A fitted model's guesses (not simulated directly):

With ML-r2SCAN+rVV10 with HSE06 band edges, we obtain for Cmcm V2B3(111) on P-3m1 SnSe2(0001) (remark: this method failed a lab check) a Schottky barrier to the conduction band of 0.2 eV.

Calculations on a (111)-oriented Ba<sub>8</sub>CdGa<sub>6</sub>N<sub>12</sub> surface (Fd-3m, cubic) with ML-r2SCAN meta-GGA yield a surface formation energy of 0.7 J/m2.

Calculations on non-crystalline 42.5B<sub>2</sub>O<sub>3</sub>·24.2Y<sub>2</sub>O<sub>3</sub>·20SiO<sub>2</sub>·13.3TiO<sub>2</sub> with ML-r2SCAN+rVV10 (remark: a learned potential made the glass) yield a Young's modulus of 76 GPa.

With ML-r2SCAN meta-GGA, we obtain for Au<sub>2</sub>Ni<sub>2</sub>RhZn (R-3m, rhombohedral) an enthalpy of formation of -0.1 eV/atom.